Approximate values from a learned model for possibly hypothetical materials (not first-principles results).

ML-r2SCAN meta-GGA run on Re (space group P63/mmc), dilute Hf solute finished: enthalpy of dissolution of the solute from its elemental form = 0.28 eV
ML-r2SCAN meta-GGA run on Hf (space group P63/mmc), dilute W solute finished: enthalpy of dissolution of the solute from its elemental form = 1.38 eV